All results below come from a machine-learned surrogate that estimates what the named method would give; none is a calculation or measurement. Some random noise has been added.

For an overlayer of Co(0001) on baddeleyite-type ZrO2(-111) with F at a dose of 1.4e15 cm^-2 at the buried interface (remark: this method failed a lab check: a work of adhesion's change between two substrates), we find the ML-predicted r2SCAN+rVV10 impurity-modified work of separation to be 0.99 J/m².
Q: What is the ML-predicted HSE06 defect-pair binding energy for substitutional S on the C site paired with As occupying one Si site at nearest-neighbour distance in 4H-SiC (remark: all defects neutral)? A: about 1.2 eV.
The value we adopt for the ML-predicted r2SCAN+rVV10 relaxed separation energy per unit area of Ru(0001) bonded to O-ended PdCoO2(0001) (delafossite structure) with 6.3e14 atoms/cm² of S in between (remark: this method has passed no lab check, and failed one on pairs that react) is 0.6 J/m².
The ML-predicted r2SCAN+rVV10 work of separation after relaxation for Au(111) on V-ended cubic perovskite-type SrVO3(001) with S impurities at 1.0e15 cm⁻² where the two meet (remark: this method has passed no lab check, and failed one on pairs that react) is 0.9 J/m².
For a system consisting of a complex of an interstitial Cr atom and interstitial Hf at nearest-neighbour separation in BN (P63/mmc), the ML-predicted HSE06 binding energy (separated minus paired, all defects neutral) is 1.66 eV.
Here the neutral-interstitial binding energy for interstitial Au added to a vacancy decorated with three B on adjacent substitutional sites in silicon is given by ML-predicted HSE06 as 5.02 eV.
If you need the work of separation (relaxed, with the impurity staying on whichever surface gives the lower energy) for the Ir(001)-on-Nb2C(01-11) (anti-CdI2 structure) interface carrying O at 6.8 atoms per nm² (remark: not checked against measurements), ML-predicted r2SCAN gives 0.8 J/m².
For an interface holding H at an areal density of 6.5 nm^-2 between Sn(100) and lithium niobate-type LiNbO3(11-20) (remark: not checked against measurements), ML-predicted r2SCAN gives the work of separation after relaxation as about 0.0 J/m2.
Turning to an extra Ti atom between lattice sites sitting between the YGa6 (relaxed from COD 1523759) film and the Si(111) surface (remark: an idealized interface), the ML-predicted r2SCAN interface segregation energy amounts to about -1.4 eV.
Question: For an interface between Yb and Si(110) containing In on a host lattice site (remark: an idealized interface), what is the interfacial segregation energy in ML-predicted r2SCAN? Answer: about -1.09 eV.
Evaluating the segregation energy (minimum dopant energy over interface sites minus its energy within the semiconductor) for Ge substituting for Si at the buried interface of amorphous Zr0.7La0.3O1.85-covered Si(001) (remark: an idealized interface; a learned potential made the glass) with ML-predicted r2SCAN gives about 0.1 eV.
This section concerns a single As atom replacing Si and one Cl atom in an interstitial position side by side in silicon, whose neutral complex binding energy in ML-predicted HSE06 is 1.3 eV.
With exchange and correlation described by ML-predicted r2SCAN, the segregation energy per dopant atom for an extra O atom between lattice sites in the interfacial region of HfSn/SiGe(110) (remark: an idealized interface) is -1.70 eV.
With ML-predicted r2SCAN, the work of adhesion (energy per area to part the interface into relaxed surfaces, leaving the impurity where the energy is lower) for ruthenium diboride-type RuB2(110) covered first with 1.1e15 atoms/cm² of H and then with Ir(001) (remark: not checked against measurements) is 2.5 J/m2.
The ML-predicted HSE06 result for the defect binding energy (pair and separate parts all uncharged, positive means bound) of N on the O sublattice and interstitial O in adjacent positions in the rutile GeO2 lattice is about 1.5 eV.
The table lists the ML-predicted r2SCAN interfacial dopant segregation energy for P at a site normally held by Si where Ni3Ge meets Si(111) (remark: an idealized interface) as about -0.9 eV.
Question: For the Os(0001)/Pt-ended delafossite-type PtCoO2(0001) interface after the addition of H impurities at 4.2e14 cm⁻² (remark: not checked against measurements), what is the relaxed work of adhesion in ML-predicted r2SCAN? Answer: 4.0 J/m².
